Machine-learning estimates, not calculations

- quartz (SiO₂) in P3₂21, No. 154, pair made of antisite O on the Si sublattice and F on the O site (O_Si–F_O): ML-predicted DFT-HSE06 (remark: shallow levels aren't counted) transition level above valence band (+1/0) 3.02 eV
- monoclinic HfO₂ in P2₁/c, No. 14, pair made of the Fe interstitial and S on the O site (Feᵢ–S_O): ML-DFT-HSE06 (remark: shallow levels aren't counted) transition level above valence band (+4/+3) 1.41 eV
- HfZrO₄ in Pc, No. 7, pair made of an O self-interstitial and Fe on the Hf site (Oᵢ–Fe_Hf), alloy with ordered site occupancy: surrogate DFT-HSE06 (remark: shallow levels aren't counted) transition level above valence band (-1/-3) 2.45 eV
- α-Al2O3 in R-3c, B on Al's site next to W on Al's site: ML-predicted DFT-HSE06 (remark: shallow levels aren't counted) transition level above valence band (+2/+1) 3.53 eV
- h-BN in P63/mmc, Hf on B's site next to P on B's site: ML-estimated DFT-HSE06 (remark: shallow levels aren't counted) transition level above valence band (+1/0) 3.77 eV
- hexagonal La₂O₃ in P3̄m1, No. 164, pair made of Sr on the La site and Sc on the La site (Sr_La–Sc_La): ML-estimated DFT-HSE06 (remark: shallow levels aren't counted) transition level above valence band (0/-1) 0.76 eV
- cassiterite (SnO₂), pair made of a Sn self-interstitial and P on the Sn site (Snᵢ–P_Sn): estimated DFT-HSE06 (remark: shallow levels aren't counted) transition level above valence band (+3/+2) 2.37 eV
- wurtzite ZnO in P63mc, Ag on Zn's site next to Sc on Zn's site: estimated DFT-HSE06 (remark: shallow levels aren't counted) transition level above valence band (+1/0) 0.72 eV
- 4H-SiC, pair made of Zn on the Si site and N on the C site (Zn_Si–N_C): ML-predicted DFT-HSE06 (remark: shallow levels aren't counted) transition level above valence band (0/-1) 0.53 eV
- monoclinic ZrO₂, pair made of a Zr vacancy and Al on the Zr site (V_Zr–Al_Zr): estimated DFT-HSE06 (remark: shallow levels aren't counted) transition level above valence band (-1/-3) 2.06 eV
- zinc-blende SiGe in F4̄3m, No. 216, pair made of the H interstitial and Al on the Si site (Hᵢ–Al_Si), alloy with ordered site occupancy: ML-estimated DFT-HSE06 (remark: shallow levels aren't counted) transition level above valence band (0/-2) 0.99 eV
- InGaZnO₄ in P2/m, No. 10, pair made of a Ga vacancy and Ta on the Ga site (V_Ga–Ta_Ga), alloy with ordered site occupancy: ML-predicted DFT-HSE06 (remark: shallow levels aren't counted) transition level above valence band (0/-1) 1.14 eV